Machine-learning estimates, not calculations

At the estimated r2SCAN+rVV10 level, orthorhombic Zr₂Se(010)/bct Pa(110) shows a W_sep of 2.84 J/m². According to estimated r2SCAN+rVV10, tetragonal Mn₂Au(110)/cubic SrHg(111) has a W_sep of 1.6 J/m².